Neural-network predictions

Calculations on monoclinic Ti₂WO₆ in P2₁/c with ML-r²SCAN yield a shear modulus of 108 GPa.
Calculations on monoclinic La₈AgZn₂ in C2/m with ML-HSE yield a predicted energy band gap of 0.00 eV.
With ML-r²SCAN+rVV10 with HSE06 band edges, we obtain for monolayer ZrNCl/WSi₂(110) (remark: this method failed a lab check) a Schottky barrier height for electrons of 0.14 eV.
With ML-r²SCAN, we obtain for tetragonal MoPt₆Ag in P4/mmm a Drude plasma energy ħΩ_p of 3.89 eV.
Calculations on the (221̄) facet of monoclinic SrZn₂Si₂O₇ in Cm (from the bulk band edges) with ML-r²SCAN yield a valence band maximum below the vacuum level of 7.19 eV.
With ML-r²SCAN, we obtain for orthorhombic ZrCe₃As₄ in Fdd2 a shear modulus of 47.2 GPa.
Calculations on a-Ge₀.₂₅Sb₀.₂₁Te₀.₁₅S₀.₃₉ with ML-r²SCAN+rVV10 (remark: a learned potential made the glass) yield an elastic modulus of 23.8 GPa.
Calculations on the C2/m Sr₂Ru₃O₁₀(101̄)/C2/m Al₂O₃(100) interface with ML-r²SCAN+rVV10 with HSE06 band edges (remark: this method failed a lab check) yield a Schottky barrier height for electrons of 4.31 eV.